Estimates, from a fitted model

# ML-estimated electronic dielectric constant; ML-estimated formation enthalpy [eV per atom]; ML-estimated bulk modulus K [GPa]
Pb$_{1.83}$Mg$_{0.1}$Nb$_{1.9}$O$_{6.39}$ | 5.8 -2.32 90
RbLa$_{3}$Ta$_{2}$O$_{10}$ | 4.06 -3.42 99
Ce$_{4}$InSbS$_{9}$ | 6.6 -1.82 57
BaMg$_{7}$Ge$_{4}$ | 15.7 -0.42 49.6
Rb$_{2}$Ca$_{3}$Sn$_{4}$Br$_{6}$Cl$_{10}$ | 3.69 -1.73 17.5
Sr$_{3.9}$Ca$_{0.1}$I$_{6}$O | 3.73 -2.19 23.7